Surrogate-model predictions

Calculations on a substitutional Fe atom neighboring a substitutional S atom in diamond-cubic Ge with surrogate HSE06 yield an E$_{bind}$ (($\mathrm{Fe_{Ge}}$–$\mathrm{S_{Ge}}$)[0] formed from $\mathrm{Fe_{Ge}}$[0] + $\mathrm{S_{Ge}}$[0], > 0 is attractive) of 0.77 eV.
Calculations on Be on Sr's site next to Sc on Ti's site in tetragonal SrTiO3 (space group I4/mcm) with ML-predicted HSE06 yield an E$_{bind}$ (neutral defects, > 0 is attractive) of 0.33 eV.
With surrogate HSE06, we obtain for a W-for-Hf substitution neighboring interstitial K in monoclinic HfO$_{2}$ (space group P2$_{1}$/c, no. 14) an E$_{bind}$ (E$_{F}$ at the CBM, > 0 is attractive) of 1.1 eV.
Calculations on a substitutional O atom neighboring a substitutional Ru atom in diamond cubic Si (space group Fd$\bar{3}$m, no. 227) with surrogate HSE06 yield an E$_{bind}$ (($\mathrm{O_{Si}}$–$\mathrm{Ru_{Si}}$)[+] formed from $\mathrm{O_{Si}}$[0] + $\mathrm{Ru_{Si}}$[+], > 0 is attractive) of 1.97 eV.